Estimated by a model fitted to DFT

{"compound": "P63/mmc MoSe2(0001) deposited on P-3m1 HfSe2(0001)", "method": "ML-predicted r²SCAN+rVV10", "work of interfacial separation [J/m2]": 0.29}
{"compound": "Pnma SrCaGe(001) deposited on P-3m1 Tm2O2S(0001)", "method": "ML-predicted r²SCAN+rVV10", "work of interfacial separation [J/m2]": 1.08}
{"compound": "Pm-3m HfIr3(100) deposited on I41/amd YSi2(103)", "method": "ML-predicted r²SCAN+rVV10", "work of interfacial separation [J/m2]": 5.82}
{"compound": "R-3m HgIn(01-12) deposited on Im-3m Ta(110)", "method": "ML-predicted r²SCAN+rVV10", "work of interfacial separation [J/m2]": 2.65}
{"compound": "Fd-3m YPt2(110) deposited on P63/mmc Zr(0001)", "method": "ML-predicted r²SCAN+rVV10", "work of interfacial separation [J/m2]": 4.15}
{"compound": "Pnma NiSi(011) deposited on I41/amd Sn(110)", "method": "ML-predicted r²SCAN+rVV10", "work of interfacial separation [J/m2]": 1.78}
{"compound": "F-43m CdSe(110) deposited on I41/amd LuPO4(100)", "method": "ML-predicted r²SCAN+rVV10", "work of interfacial separation [J/m2]": 0.69}
{"compound": "P63/mmc Ta2GaC(0001) deposited on Fm-3m BaO(100)", "method": "ML-predicted r²SCAN+rVV10", "remark": "this method failed a lab check: work of separation", "work of interfacial separation [J/m2]": 1.3}
{"compound": "F-43m CdS(100) deposited on P63/mmc Sc2O2S(0001)", "method": "ML-predicted r²SCAN+rVV10", "work of interfacial separation [J/m2]": 0.43}
{"compound": "P4/mbm Nb3B2(100) on Fm-3m Ar(110)", "method": "ML-predicted r²SCAN+rVV10", "remark": "this method failed a lab check: work of separation", "work of interfacial separation [J/m2]": 0.17}
{"compound": "P63/mmc Ti(10-10) deposited on Cmcm Pd3S(001)", "method": "ML-predicted r²SCAN+rVV10", "work of interfacial separation [J/m2]": 4.49}
{"compound": "Fm-3m Ag(110) deposited on P63/m PrBr3(11-20)", "method": "ML-predicted r²SCAN+rVV10", "remark": "this method failed a lab check: work of separation", "work of interfacial separation [J/m2]": 0.38}
{"compound": "R-3m Sb(01-15) deposited on F-43m AlSb(111)B", "method": "ML-predicted r²SCAN+rVV10", "remark": "this method failed a lab check: work of separation", "work of interfacial separation [J/m2]": 0.73}
{"compound": "Pnnm Zr2Se(100) on P4/mmm CoPt(001)", "method": "ML-predicted r²SCAN+rVV10", "work of interfacial separation [J/m2]": 3.68}
{"compound": "Fd-3m TiW(100) [bcc (100)] on F-43m CdTe(100)", "method": "ML-predicted r²SCAN+rVV10", "remark": "this method failed a lab check: work of separation", "work of interfacial separation [J/m2]": 2.15}
{"compound": "I4/mcm Zr2Si(211) on P41212 SiO2(100)", "method": "ML-predicted r²SCAN+rVV10", "remark": "this method failed a lab check: work of separation", "work of interfacial separation [J/m2]": 2.67}
{"compound": "Im-3m Nb(100) deposited on Cmcm CaTi2O4(021)", "method": "ML-predicted r²SCAN+rVV10", "work of interfacial separation [J/m2]": 3.22}
{"compound": "Immm V3B4(001) deposited on I4/mcm CuAl2(101)", "method": "ML-predicted r²SCAN+rVV10", "work of interfacial separation [J/m2]": 4.04}
{"compound": "P6/mmm LaZn5(0001) on Fm-3m DyH2(110)", "method": "ML-predicted r²SCAN+rVV10", "work of interfacial separation [J/m2]": 1.67}
{"compound": "Pm-3m Sr3SnO(100) deposited on C2/m Lu2Si2O7(110)", "method": "ML-predicted r²SCAN+rVV10", "remark": "this method failed a lab check: work of separation", "work of interfacial separation [J/m2]": 0.96}
{"compound": "Pm-3m PrMg(100) on P4/mmm PdHg(101)", "method": "ML-predicted r²SCAN+rVV10", "work of interfacial separation [J/m2]": 2.39}
{"compound": "P-62m TaN(10-10) deposited on Pm-3m LaPd3(100)", "method": "ML-predicted r²SCAN+rVV10", "work of interfacial separation [J/m2]": 3.42}
{"compound": "P6/mmm LaCu2(0001) deposited on P-3m1 CaO2H2(0001)", "method": "ML-predicted r²SCAN+rVV10", "remark": "this method failed a lab check: work of separation", "work of interfacial separation [J/m2]": 0.49}
{"compound": "Pnma TiB(001) deposited on R3m RbIO3(11-20)", "method": "ML-predicted r²SCAN+rVV10", "remark": "this method failed a lab check: work of separation", "work of interfacial separation [J/m2]": 5.88}
{"compound": "Pm-3m NbIr3(100) deposited on Fm-3m Li2O(111)", "method": "ML-predicted r²SCAN+rVV10", "remark": "this method failed a lab check: work of separation", "work of interfacial separation [J/m2]": 1.29}
{"compound": "R3m GeTe(11-20) deposited on Pnma SnS(100)", "method": "ML-predicted r²SCAN+rVV10", "work of interfacial separation [J/m2]": 0.41}
{"compound": "Pm-3m HoRh(110) deposited on I4/m Nb5Se4(110)", "method": "ML-predicted r²SCAN+rVV10", "work of interfacial separation [J/m2]": 1.89}
{"compound": "Pm-3m NdCd(100) deposited on Pm-3m Na3OCl(100)", "method": "ML-predicted r²SCAN+rVV10", "remark": "this method failed a lab check: work of separation", "work of interfacial separation [J/m2]": 1.8}
{"compound": "P6/mmm NbB2(11-20) deposited on R-3 ZnSnF6(01-12)", "method": "ML-predicted r²SCAN+rVV10", "remark": "this method failed a lab check: work of separation", "work of interfacial separation [J/m2]": 0.74}
{"compound": "Pnma SrCaGe(100) deposited on P-3m1 Ba5Nb4O15(0001)", "method": "ML-predicted r²SCAN+rVV10", "work of interfacial separation [J/m2]": 1.15}
{"compound": "P42/nmc Nb4O5(100) deposited on R-3m AgScO2(01-12)", "method": "ML-predicted r²SCAN+rVV10", "remark": "this method failed a lab check: work of separation", "work of interfacial separation [J/m2]": 1.84}
{"compound": "I41/amd LuPO4(110) deposited on P3121 GeO2(10-10)", "method": "ML-predicted r²SCAN+rVV10", "work of interfacial separation [J/m2]": 1.42}